Machine-learning estimates, not calculations

According to ML-predicted r²SCAN+rVV10, a film of cubic LuRh2(110) on tetragonal Nb3B2(110) has a work of separation W_sep of 4.78 J/m^2.